Surrogate-model predictions

At the ML-HSE06 level, the 1NN complex of one Nb atom in place of a host Hf atom with the As_O substitutional defect in polar orthorhombic HfO2 shows a E_B (neutral) of 2.39 eV.